Rough figures, taken from calculations and perturbed at random

Calculations on sulfur hopping between interstitial positions in bulk 2H-tungsten diselenide (net charge 0) with approximate r2SCAN yield a barrier to migration along the (0 0 1) plane of 1.1 eV.